Estimated by a model fitted to DFT

According to surrogate r2SCAN+rVV10, a film of RbLaO2(0001) on t-HfO2(101) has an interfacial work of separation of 0.37 J/m^2. At the surrogate r2SCAN+rVV10 level, Fm-3m Co2MnSn(100) on Imm2 Cu2SnTe3(010) shows an interfacial work of separation of 2.3 J/m^2.